crystal & space group & theory & result \\
\hline
Ba3LaScS6 & P1, No. 1 & ML-r²SCAN + spin-orbit coupling & r2SCAN band gap with spin-orbit coupling 2.4 eV \\
AgCaRhF6 & P-31c & ML-r2SCAN & ∂Eg/∂p -59 meV/GPa \\
Ag4O(PO4)2 & P-1, No. 2 & ML-r²SCAN shifted to the HSE06 gap & α at 589 nm (direct transitions only) 31 per μm \\
PrOsBiO & P4/nmm, No. 129 & ML-r2SCAN & intensity reflection coefficient at 450 nm 42 % \\
InMoO4F & Cmm2, No. 35 & ML-r²SCAN + spin-orbit coupling & k-linear conduction-band spin-splitting coefficient 0.073 eV Å \\
Ca2Pt4Sn3Bi & P-4m2, No. 115 & ML-r2SCAN & absorption cross section per unit volume of a small sphere in water from 400 to 700 nm 28 μm²/μm³ \\
Zr2Pd2In & P4/mbm, No. 127 & ML-r2SCAN & largest phonon frequency in the Brillouin zone 222 cm-1 \\
Ca2TiO4 & Pnma, No. 62 & ML-GW (G0W0@r²SCAN) & predicted SOC-corrected band gap 6.9 eV \\
Ca8Cu12Pd7Rh5 & P3m1 & ML-r2SCAN & spin polarization at EF -16 % \\
Sc2Ni3Zn4 & Fmmm, No. 69 & ML-r2SCAN & lowest free-carrier plasma energy 3.2 eV \\
Sr2ZnHfSe5 & Cmc21, No. 36 & ML-r²SCAN+rVV10 and r²SCAN & binding energy E_pol of a hole polaron 45 meV \\
Ba7GdFeZrTi6O24 & R3m, No. 160 & ML-r2SCAN & maximum magnetic moment on an individual atom 7 μ_B \\